To the reader: each result here is what a machine-learned model estimates the named functional would give, not a calculation or measurement. Some random noise has been added.

As for interstitial Nb held at a vacancy with one Zn on neighbouring lattice sites in diamond cubic Si (Fd-3m) (remark: all defects neutral), the incremental interstitial binding energy with estimated DFT-HSE06 comes out at about 2.4 eV.
The segregation energy (best interface site versus semiconductor bulk, negative values favour pile-up) that estimated DFT-r2SCAN assigns to a single Nb interstitial at the junction of Ti3Rh5 and silicon(110) (remark: an idealized interface) is -2.3 eV.
For a system consisting of As on the C site complexed with N on the C site (As_C–N_C) in 4H-silicon carbide, the estimated DFT-HSE06 pairing energy (> 0 is attractive) for neutral pair from neutral constituents is 1.7 eV.
Estimated segregation energy (minimum dopant energy over interface sites minus its energy within the semiconductor) for an extra Pt atom between lattice sites at the silicon(001) face beneath a layer of rhodium (remark: an idealized interface) (estimated DFT-r2SCAN): -2.04 eV.
When N on the Si sublattice at the interface of tungsten disilicide on SiGe(110) (remark: an idealized interface) is treated with estimated DFT-r2SCAN, the interfacial segregation energy (energy at the preferred interface site, taking the semiconductor interior as zero) is -2.2 eV.
Density functional theory with estimated DFT-r2SCAN puts the interfacial work of separation (both surfaces relaxed, impurity retained by the one that binds it more strongly) for calcium(111) deposited over O impurities at 4.9e14 cm⁻² on N-terminated ε-Fe2N-type ditantalum nitride (11-21) (remark: not checked against measurements) at 1.23 J/m2.
With exchange and correlation described by estimated DFT-HSE06, the full dissociation energy (cost of separating the cluster into a vacancy and individual dopants, all neutral) for a monovacancy with three Bi and one C substituted in its first shell in silicon-I is 5.95 eV.
In estimated r²SCAN+rVV10, the relaxed work of adhesion associated with an overlayer of chromium(110) on FeB-type titanium monoboride (101) with O at 4.3 atoms per nm² at the buried interface (remark: this method has passed no lab check, and failed one on pairs that react) is 2.77 J/m2.
For ruthenium at the germanium position next to a silicon vacancy in zinc-blende Si0.5Ge0.5 (modeled as an ordered alloy), we find the estimated DFT-HSE06 pairing energy (energy released on pairing) for neutral defects to be 1.9 eV.
Using estimated DFT-HSE06, we find that the E<sub>b</sub> for neutral defects (> 0 is attractive) for H on Ge's site next to Sr on Ge's site in zinc-blende SiGe (F-43m, an ordered alloy) is 2.7 eV.
The estimated DFT-HSE06 value of the association energy (energy released on pairing, with all species neutral) for a complex of F on the S sublattice and vanadium substituting for Mo at nearest-neighbour separation in molybdenum disulfide monolayer is 1.57 eV.
When a substitutional vanadium impurity next to a substitutional Ti impurity in C (carbon) (No. 227) is treated with estimated DFT-HSE06, the pair binding energy (neutral defects, > 0 is attractive) is 1.9 eV.
